ML-HSE06 + spin-orbit coupling predicts that the GaSb/ZnMgTe (Zn content 75%) interface (substrate: InP(001)) (remark: this method failed a lab check) has a band offset CBM(second layer) − CBM(first layer) of 0.40 eV. ML-HSE06 + spin-orbit coupling predicts that the AlN/In0.25Al0.125Ga0.625N interface (substrate: Al0.625Ga0.375N(0001)) (remark: this method failed a lab check) has a band offset CBM(second layer) − CBM(first layer) of -1.58 eV. ML-HSE06 + spin-orbit coupling predicts that the GaAs/AlAsP (P content 93.75%) interface (substrate: GaP(001)) (remark: this method failed a lab check) has a band offset CBM(second layer) − CBM(first layer) of -0.55 eV. ML-HSE06 + spin-orbit coupling gives the In0.125Ga0.875As0.9375P0.0625/AlGaAs (Al content 75%) interface (substrate: GaAs(001)) (remark: this method failed a lab check) a band offset CBM(second layer) − CBM(first layer) of 0.34 eV. ML-HSE06 + spin-orbit coupling predicts that the In0.25Ga0.75As0.75Sb0.25/Hg0.4375Cd0.4375Mg0.125S0.6875Se0.125Te0.1875 interface (substrate: GaAs(110)) (remark: this method failed a lab check) has a band offset CBM(second layer) − CBM(first layer) of -0.59 eV. ML-HSE06 + spin-orbit coupling gives Ge/Si0.0625Ge0.9375 on In0.25Al0.75As(110) (remark: this method failed a lab check) a band offset CBM(second layer) − CBM(first layer) of 0.00 eV. ML-HSE06 + spin-orbit coupling gives the Al0.375Ga0.625Sb0.1875P0.8125/In0.75Ga0.25As0.875P0.125 interface (substrate: AlAs(001)) (remark: this method failed a lab check) a band offset CBM(second layer) − CBM(first layer) of -0.58 eV. ML-HSE06 + spin-orbit coupling predicts that Al0.5625Ga0.4375Sb/InAs0.3125P0.6875 on In0.05Ga0.95As(001) (remark: this method failed a lab check) has a band offset CBM(second layer) − CBM(first layer) of -0.35 eV. ML-HSE06 + spin-orbit coupling gives the InAlP (In content 62.5%)/InGaAs (In content 12.5%) interface (substrate: AlAs0.875Sb0.125(110)) (remark: this method failed a lab check) a band offset CBM(second layer) − CBM(first layer) of -0.54 eV. ML-HSE06 + spin-orbit coupling predicts that the InAlAs (In content 6.25%)/InAlP (In content 93.75%) interface (substrate: GaAs(001)) (remark: this method failed a lab check) has a band offset CBM(second layer) − CBM(first layer) of -0.24 eV. ML-HSE06 + spin-orbit coupling predicts that In0.5625Ga0.4375As/Al0.875Ga0.125As0.8125Sb0.1875 on GaAs(110) (remark: this method failed a lab check) has a band offset CBM(second layer) − CBM(first layer) of 0.39 eV. ML-HSE06 + spin-orbit coupling gives In0.3125Al0.6875As/In0.8125Al0.1875As on In0.375Al0.625Sb(001) (remark: this method failed a lab check) a band offset CBM(second layer) − CBM(first layer) of -0.52 eV.